Properties predicted by machine learning for known or invented materials (not calculations).

Calculations on a two-layer ZnPTe3 slab with ML-r2SCAN+rVV10 (remark: this method failed a lab check) yield a work of separation W_sep of 0.284 J m-2.
With ML-r2SCAN+rVV10, we obtain for a two-layer InSe slab (remark: this method failed a lab check) a work of separation W_sep of 0.240 J m-2.
With ML-r2SCAN+rVV10, we obtain for bilayer PtI4 (remark: this method failed a lab check) a work of separation W_sep of 0.267 J m-2.
With ML-r2SCAN+rVV10, we obtain for a two-layer WO3 slab (remark: this method failed a lab check) a work of separation W_sep of 0.423 J m-2.
Calculations on bilayer ZnAs2Se4 with ML-r2SCAN+rVV10 (remark: this method failed a lab check) yield a work of separation W_sep of 0.326 J m-2.
With ML-r2SCAN+rVV10, we obtain for a two-layer TiGeSe3 slab (remark: this method failed a lab check) a work of separation W_sep of 0.314 J m-2.
Calculations on bilayer PdI2O6 with ML-r2SCAN+rVV10 (remark: this method failed a lab check) yield a work of separation W_sep of 0.803 J m-2.
With ML-r2SCAN+rVV10, we obtain for a two-layer MgB2Se6 slab (remark: this method failed a lab check) a work of separation W_sep of 0.264 J m-2.
Calculations on bilayer As2S3 (group 2) with ML-r2SCAN+rVV10 (remark: this method failed a lab check) yield a work of separation W_sep of 0.261 J m-2.
With ML-r2SCAN+rVV10, we obtain for a two-layer NaOH slab (remark: this method failed a lab check) a work of separation W_sep of 0.379 J m-2.
Calculations on a two-layer HgLu2S4 slab with ML-r2SCAN+rVV10 (remark: this method failed a lab check) yield a work of separation W_sep of 0.389 J m-2.
With ML-r2SCAN+rVV10, we obtain for a two-layer LuS3 slab (remark: this method failed a lab check) a work of separation W_sep of 0.353 J m-2.
With ML-r2SCAN+rVV10, we obtain for a two-layer LiOH slab (remark: this method failed a lab check) a work of separation W_sep of 0.307 J m-2.
Calculations on a two-layer Si2Te5 slab with ML-r2SCAN+rVV10 (remark: this method failed a lab check) yield a work of separation W_sep of 0.282 J m-2.
With ML-r2SCAN+rVV10, we obtain for a two-layer FeAl2S4 slab (remark: this method failed a lab check) a work of separation W_sep of 0.265 J m-2.
With ML-r2SCAN+rVV10, we obtain for a two-layer TaCoTe2 slab (remark: this method failed a lab check) a work of separation W_sep of 0.372 J m-2.
With ML-r2SCAN+rVV10, we obtain for two-layer Mg3Ge2O5(OH)4 (bulk space group 185) (remark: this method failed a lab check) a work of separation W_sep of 0.348 J m-2.
With ML-r2SCAN+rVV10, we obtain for a two-layer CGeSe slab (remark: this method failed a lab check) a work of separation W_sep of 0.316 J m-2.
Calculations on a two-layer Ag2BrF(H2O) slab with ML-r2SCAN+rVV10 (remark: this method failed a lab check) yield a work of separation W_sep of 0.571 J m-2.
Calculations on a two-layer YPS4 slab with ML-r2SCAN+rVV10 (remark: this method failed a lab check) yield a work of separation W_sep of 0.217 J m-2.
With ML-r2SCAN+rVV10, we obtain for a two-layer Lu3Te4 slab (remark: this method failed a lab check) a work of separation W_sep of 0.305 J m-2.
With ML-r2SCAN+rVV10, we obtain for a two-layer Mg(OH)2 slab (remark: this method failed a lab check) a work of separation W_sep of 0.553 J m-2.
With ML-r2SCAN+rVV10, we obtain for a two-layer Hf5P2Te4 slab (remark: this method failed a lab check) a work of separation W_sep of 0.379 J m-2.
Calculations on a two-layer Nb2PtS6 slab with ML-r2SCAN+rVV10 (remark: this method failed a lab check) yield a work of separation W_sep of 0.352 J m-2.